# Output of a DFT surrogate for known or invented materials (not first-principles results)

## AgMg(110) on WO3(−101) (monoclinic tungsten trioxide structure)
ML-r²SCAN+rVV10 results
remark: this method failed a lab check
work of separation W_sep: 1.41 J m-2

## Ti-terminated Ti2SnC (0001)/Rh (111) interface
ML-r²SCAN+rVV10 results
remark: this method failed a lab check
work of separation W_sep: 6.11 J m-2

## TaN-terminated Ta2N (−12−11)/Al (111) interface
ML-r²SCAN+rVV10 results
remark: this method failed a lab check
work of separation W_sep: 3.12 J m-2

## CuAu(101) on B-ended ScB2(11−21) (aluminium diboride structure)
ML-r²SCAN+rVV10 results
remark: this method failed a lab check
work of separation W_sep: 3.03 J m-2

## Ni2Si (210)/Sn (100) interface
ML-r²SCAN+rVV10 results
remark: this method failed a lab check
work of separation W_sep: 1.99 J m-2

## Ir(111) on B-ended HfB2(0001) (aluminium diboride structure)
ML-r²SCAN+rVV10 results
remark: this method failed a lab check
work of separation W_sep: 4.85 J m-2

## Bi(0001) on GaN(11−20) (wurtzite structure)
ML-r²SCAN+rVV10 results
remark: this method failed a lab check
work of separation W_sep: 0.55 J m-2

## Ag(001) on Cu2O(111) (cuprite structure)
ML-r²SCAN+rVV10 results
remark: this method failed a lab check
work of separation W_sep: 1.61 J m-2

## Sn(100) on LiF(110) (rock salt structure)
ML-r²SCAN+rVV10 results
remark: this method failed a lab check
work of separation W_sep: 0.34 J m-2

## Ti-terminated Ti2AlN (0001)/Ru (0001) interface
ML-r²SCAN+rVV10 results
remark: this method failed a lab check
work of separation W_sep: 6.09 J m-2

## NbB (111)/Ir (001) interface
ML-r²SCAN+rVV10 results
remark: this method failed a lab check
work of separation W_sep: 5.62 J m-2

## Pd(111) on SrSnO3(001) (orthorhombic perovskite structure)
ML-r²SCAN+rVV10 results
remark: this method failed a lab check
work of separation W_sep: 1.60 J m-2